Predictions of a model fitted to DFT (not simulated directly)

When Pa₂K₂SrS₇ in I4/mmm is calculated with ML-r²SCAN+rVV10, the predicted lowest direct energy gap with spin–orbit effects is 1.35 eV. We ran ML-DFT-HSE06 on NaI in P6₃mc and found that its predicted lowest direct energy gap with spin–orbit effects is 4.48 eV. We ran ML-DFT-HSE06 on SnZrSrBaO₆ in F-43m and found that its predicted lowest direct energy gap with spin–orbit effects is 5.84 eV. We ran ML-DFT-r2SCAN on LiK₂AsF₆ in Fm-3m and found that its predicted lowest direct energy gap with spin–orbit effects is 5.13 eV.